Estimated by a model fitted to DFT

compound, method, remark, separation work [J m⁻²]
Hf (0001)–HfO2 (001) (baddeleyite type) interface, ML-r2SCAN+rVV10, this method failed a lab check: a work of adhesion's change between two substrates, 2.63